Estimated by a model fitted to DFT

- hexagonal SrAg5(0001)/α-BiNbO4(010): ML-r2SCAN+rVV10 (remark: this method failed a lab check: work of separation) work of separation 1.36 J/m²
- δ-NbN(100)/orthorhombic Zr3AlN(001): ML-r2SCAN+rVV10 work of separation 2.76 J/m²